Calculated results with some random noise added

approximate hybrid DFT (HSE06) run on α-Al2O3 (space group R-3c), C on Al's site next to Ge on Al's site (remark: C_Al–Ge_Al(-2) has rearranged away from the named sites; the host may rearrange around C_Al–Ge_Al(-2); C_Al–Ge_Al(-3) has rearranged away from the named sites; the host may rearrange around C_Al–Ge_Al(-3)) finished: (2-/3-) triple acceptor level below the conduction band = 1.82 eV
approximate hybrid DFT (HSE06) run on sinoite (disilicon dinitride oxide), Si monovacancy (V_Si) (remark: the host may rearrange around v_Si(-2); v_Si can rearrange into a lower defect) finished: (0/2-) transition level below the conduction band = 3.82 eV
approximate hybrid DFT (HSE06) run on cubic yttrium oxide, O-site Cl (Cl_O) finished: (+/0) donor level below the conduction band = 0.73 eV
approximate hybrid DFT (HSE06) run on monoclinic hafnium oxide (space group P2_1/c), O-site C neighboring Hf-site W (C_O–W_Hf) (remark: C_O–W_Hf can rearrange into a lower defect) finished: (-/2-) double acceptor level below the conduction band = 0.05 eV
approximate hybrid DFT (HSE06) run on c-silicon, lattice vacancy neighboring H in an interstitial position (V_Si–H_i) finished: (0/-) acceptor level below the conduction band = 0.35 eV
approximate hybrid DFT (HSE06) run on HfSiO4 (hafnium silicate) (space group I4_1/amd), O monovacancy neighboring H in an interstitial position (V_O–H_i) finished: (-/2-) double acceptor level below the conduction band = 1.28 eV
approximate hybrid DFT (HSE06) run on HfZrO4 (space group Pc), N on O's site, an ordered alloy finished: (2+/+) double donor level below the conduction band = 4.03 eV
approximate hybrid DFT (HSE06) run on anatase titanium dioxide (space group I4_1/amd), Ti monovacancy neighboring H in an interstitial position (V_Ti–H_i) (remark: the host may rearrange around v_Ti–H_i(+1)) finished: (+/3-) transition level below the conduction band = 2.31 eV
approximate hybrid DFT (HSE06) run on 2H-molybdenum disulfide (space group P6_3/mmc), S-site Se neighboring a Mo monovacancy (Se_S–V_Mo) finished: (-/2-) double acceptor level below the conduction band = 0.61 eV
approximate hybrid DFT (HSE06) run on w-aluminum nitride, N-site O neighboring an Al monovacancy (O_N–V_Al) finished: (0/-) acceptor level below the conduction band = 4.12 eV
approximate hybrid DFT (HSE06) run on InGaZnO4 (space group P2/m), N on O's site next to N on O's site, an ordered alloy (remark: N_O–N_O(+3) may not be converged) finished: (3+/2+) triple donor level below the conduction band = 0.32 eV
approximate hybrid DFT (HSE06) run on m-zirconia, O-site F neighboring Zr-site Hf (F_O–Hf_Zr) finished: (+/0) donor level below the conduction band = -0.22 eV